tetragonal Zn<sub>4</sub>MoN<sub>4</sub> (P4/mmm, No. 123) / ML-r2SCAN meta-GGA / Drude plasma frequency: 2.4 eV